Output of a DFT surrogate for real and hypothetical materials (not calculations)

rubidium gallium oxide (Rb3GaO3) (space group C2/m, no. 12), (110) slab, from the bulk band edges | ML-r²SCAN | electron affinity χ: -0.14 eV
Sr2Ge3O8 (space group I213), at 300 K | ML-r²SCAN | median speed of heat-carrying phonons: 2.56 km s⁻¹
ScAuRuAl intermetallic (space group F-43m, no. 216) | ML-r²SCAN | paramagnetic Curie–Weiss temperature: 212 K
Zr2Nb2V (space group I4/mmm) | ML-r²SCAN | Re ε_r at 633 nm wavelength: -4.0
C2/m CuAl(001) on P-4m2 InGaAs2(100) [zincblende (110)] | ML-r2SCAN+rVV10 with HSE06 band edges (remark: this method failed a lab check) | Schottky barrier height for holes: 0.48 eV
CdGeAs2(110)/trigonal SiO2(01-11) | ML-r2SCAN+rVV10 | interfacial dipole shift: -1.72 eV
La4Ca3Ni2 intermetallic (space group P2/m, no. 10) | ML-r²SCAN | hydrostatic bulk modulus: 24 GPa
scandium silver gold phosphide (Sc2AgAuP2) (space group P-6m2, no. 187) | ML-r²SCAN | spectral width of the indefinite-permittivity range: 0.000 eV